Estimates, from a fitted model

For each compound: ML-estimated lattice parameter c [Å]; ML-estimated temperature of fusion [kelvin]; ML-estimated formation enthalpy [eV/atom]; ML-estimated bulk modulus [GPa]
KMgN (P4/nmm, No. 129) is 7.80 1218 -0.46 54
Cu2SiTe4 (P-42m, No. 111) is 9.16 831 -0.15 39
Sr0.84Y0.16Cu2 (P6/mmm, No. 191) is 9.11 1009 -0.09 52
Ag3BiCl6 (P4_2/m, No. 84) is 13.71 623 -0.77 29
GaFeO2.85S0.15 (R3c, No. 161) is 11.92 1507 -1.90 160
R-3m Tb2Fe15Co2 is 10.54 1515 -0.05 130
NaBa3FeO6 (R-3c, No. 167) is 12.50 1561 -2.42 80
Tb2CoBi8 (P4/mmm, No. 123) is 8.06 924 -0.35 55